Estimated by a model fitted to DFT

ML-estimated r2SCAN+rVV10 run on Mo(110) on a Ti-terminated Ti₃SiC₂(0001) substrate (remark: this method has passed no lab check, and failed one on pairs that react) finished: W_sep = 4.9 J/m^2
ML-estimated r2SCAN+rVV10 run on PtO₂(010)/AlSb(110) finished: W_sep = 3.71 J/m^2